Crystal  Space group  Method  Remark  Result
monoclinic CeUMn₅MoO₁₄  C2/c  ML-r²SCAN+U  -  phonon contribution to the Helmholtz free energy (T = 50 K) 61.4 meV atom⁻¹
tetragonal Ba₃HfSe₅  P4/ncc  ML-r2SCAN meta-GGA  -  tensile modulus 48.0 GPa
orthorhombic BaLa₇Co₂Au₄  Cmmm  ML-r2SCAN meta-GGA  -  interband imaginary permittivity ε″ at 5 eV 5.71
rhombohedral Y₅Al₂Si₃Pt₃  R3  ML-r2SCAN meta-GGA  -  VLT (10 nm film) 26.6 %
P-4m2 CdZnTe2(100) [zincblende (110)] on P6/mmm YSi2(10-11)  -  ML-r²SCAN+rVV10  -  shortest distance across the interface 2.54 Å
trigonal Ca₇LaSi₁₆Pd₈  P3m1  ML-r2SCAN meta-GGA  -  universal anisotropy factor AU 0.176
orthorhombic Ti₂LuBiO  Pmmm  ML-r2SCAN meta-GGA  -  dip position in the reflection spectrum 510 nm
hexagonal YAs₂Ir₃  P6/mmm  ML-r2SCAN meta-GGA  -  R at the reflectance dip 45.6 %
tetragonal CaPt₂Ge₂  P4/nmm  ML-r2SCAN meta-GGA  -  solar absorptance at zero transmittance 34.4 %
AlVSbF6  P3  ML-r²SCAN+U+rVV10 and HSE06  -  longitudinal piezoelectric e constant maximised over direction 0.88 C m⁻²
monoclinic Ca₃In₂Si₃S₁₂  P2₁/c  ML-r2SCAN meta-GGA  -  phonon contribution to the Helmholtz free energy (T = 600 K) -116 meV atom⁻¹
orthorhombic ErTmO₂F₂  Pna2₁  ML-r2SCAN meta-GGA  4f levels left out  predicted V(dE_g/dV) -5.39 eV
tetragonal AgInTiSe₄  I4̄  ML-r²SCAN+rVV10 shifted to the HSE06 gap  -  index of refraction at 589 nm 3.33
trigonal NiNb₃F₁₈  P3̄c1  ML-r²SCAN+rVV10  -  ∂Eg/∂p -20 meV/GPa
monoclinic Zn₂RhF₈  C2/m  ML-r2SCAN meta-GGA  -  energy separation between the two highest valence bands 0.098 eV
tetragonal ordered Na₀.₇₅Li₀.₂₅I  I4̄2m  ML-r²SCAN+rVV10  -  energy offset of the second conduction band from the first 1.23 eV